Machine-learning estimates, not calculations

{"compound": "bcc Nb(110)/tetragonal MgF2(100)", "method": "ML-estimated r²SCAN+rVV10", "remark": "this method failed a lab check: work of separation", "ideal work of separation (W_sep) [J/m2]": 0.59}
{"compound": "tetragonal Ta4N5(100)/monoclinic NbAs2(20-1)", "method": "ML-estimated r²SCAN+rVV10", "ideal work of separation (W_sep) [J/m2]": 2.09}
{"compound": "P4/mmm NbIr(100) on P21/c As2Se3(010)", "method": "ML-estimated r²SCAN+rVV10", "remark": "this method failed a lab check: work of separation", "ideal work of separation (W_sep) [J/m2]": 2.65}
{"compound": "tetragonal ZrAl3(001)/tetragonal La2O2Te(102)", "method": "ML-estimated r²SCAN+rVV10", "remark": "this method failed a lab check: work of separation", "ideal work of separation (W_sep) [J/m2]": 1}
{"compound": "hexagonal PtSb(10-11)/hexagonal LiO(10-10)", "method": "ML-estimated r²SCAN+rVV10", "remark": "this method failed a lab check: work of separation", "ideal work of separation (W_sep) [J/m2]": 0.63}
{"compound": "Cmcm ZrGe2(010) on Pm-3m PrHg(110)", "method": "ML-estimated r²SCAN+rVV10", "ideal work of separation (W_sep) [J/m2]": 2.24}
{"compound": "cubic ZnGa2O4(110)/tetragonal SrS2(112)", "method": "ML-estimated r²SCAN+rVV10", "ideal work of separation (W_sep) [J/m2]": 1.05}
{"compound": "Al(111)/La2SiO5(−101)", "method": "ML-estimated r²SCAN+rVV10", "remark": "this method failed a lab check: a work of adhesion's change between two substrates", "separation work [J/m2]": 1.04}
{"compound": "A15 Nb3Au(100)/hexagonal BaAg5(11-21)", "method": "ML-estimated r²SCAN+rVV10", "ideal work of separation (W_sep) [J/m2]": 2.73}
{"compound": "tetragonal Sn(110)/cubic Xe(111)", "method": "ML-estimated r²SCAN+rVV10", "remark": "this method failed a lab check: work of separation", "ideal work of separation (W_sep) [J/m2]": 0.18}
{"compound": "P-3m1 SrMg2N2(0001) on Fm-3m MgS(100)", "method": "ML-estimated r²SCAN+rVV10", "ideal work of separation (W_sep) [J/m2]": 0.6}
{"compound": "β-Ta2N(0001)/MAX-phase V2GaC(0001)", "method": "ML-estimated r²SCAN+rVV10", "ideal work of separation (W_sep) [J/m2]": 6.64}
{"compound": "Tl(0001) on YTaO4(010) (M′-fergusonite structure)", "method": "ML-estimated r²SCAN+rVV10", "remark": "this method failed a lab check: a work of adhesion's change between two substrates", "separation work [J/m2]": 0.48}
{"compound": "Fm-3m Cu(100) on Pa-3 FeS2(100)", "method": "ML-estimated r²SCAN+rVV10", "remark": "this method failed a lab check: work of separation", "ideal work of separation (W_sep) [J/m2]": 1.77}
{"compound": "Sn(100)/B-terminated W2B(001)", "method": "ML-estimated r²SCAN+rVV10", "remark": "this method has passed no lab check, and failed one on pairs that react", "separation work [J/m2]": 1.73}
{"compound": "cubic ScSb(100)/cubic antiperovskite Ca3PN(100)", "method": "ML-estimated r²SCAN+rVV10", "remark": "this method failed a lab check: work of separation", "ideal work of separation (W_sep) [J/m2]": 1.22}